Rough figures, taken from calculations and perturbed at random

baddeleyite-type HfO2, nearest-neighbour configuration of the N interstitial and Si on the Hf sublattice by approximate HSE06 → +5/+3 level, VBM-referenced 0.31 eV